formula, space group, theory, ε″(633 nm)
Sn2Al3Ba, Cmcm, ML-DFT (r2SCAN), 32.8
Sc5Pd4Si6, Immm, ML-DFT (r2SCAN), 20.3
Zn3Zr2Sc, P4/mmm, ML-DFT (r2SCAN), 23.8
Ga4InCu3Ba2, P-4m2, ML-DFT (r2SCAN), 15.4
Ca3Ti7Au4, C2/m, ML-DFT (r2SCAN), 19.4
AuSn7Cu12Ga10Sc9, P4/nmm, ML-DFT (r2SCAN), 21.1
Nb18GaP2Pt3, P21/m, ML-DFT (r2SCAN), 32.2
ZnCu4Ge3, Pmma, ML-DFT (r2SCAN), 20.6
Ni5Zr2Y2, P-3m1, ML-DFT (r2SCAN), 20.8
Sn3Cu2Li4Sb3S12, C2, ML-r²SCAN+rVV10, 3.9
FeCN2, P63/mmc, ML-DFT (r2SCAN), 1.9
CuAg2Sc8, C2/m, ML-DFT (r2SCAN), 15.6
IrRu3, P-6m2, ML-DFT (r2SCAN), 50.2
La2NiPd3Ge4, P-4m2, ML-DFT (r2SCAN), 12.7
NbCo2Al, C2/c, ML-DFT (r2SCAN), 27.8
Ga2Al4Nb3, C2, ML-DFT (r2SCAN), 20.1
HfLaNb2Ge2, I4mm, ML-DFT (r2SCAN), 21.3
Se2Rh, I4/mmm, ML-DFT (r2SCAN), 17.2
AlCoLa3, C2/m, ML-DFT (r2SCAN), 24.0
CaLa4Te3, I4/mmm, ML-r²SCAN+rVV10, 6.2
PdTiAs, P-6m2, ML-DFT (r2SCAN), 20.0
Pt5Rh5Y2, Pmmm, ML-DFT (r2SCAN), 24.0
FeBaAs, Pmc21, ML-DFT (r2SCAN), 10.4
Sn9ScBa2Sb26, P-31m, ML-r²SCAN+rVV10, 32.2
Ag8Sc, I4/mmm, ML-DFT (r2SCAN), 12.2
Rh3Au2Si, R-3m, ML-DFT (r2SCAN), 18.4
Cr3Mn5, Cmmm, ML-DFT (r2SCAN), 10.4
Ga4RuNi3Y2, P-4m2, ML-DFT (r2SCAN), 17.7
ZnIrOsV, F-43m, ML-DFT (r2SCAN), 45.7
HfTiCuSn2Rh3, P4/mmm, ML-DFT (r2SCAN), 21.2
Ta2GaO, R3m, ML-DFT (r2SCAN), 20.5
BaCo2Ni12As7, Cm, ML-DFT (r2SCAN), 17.4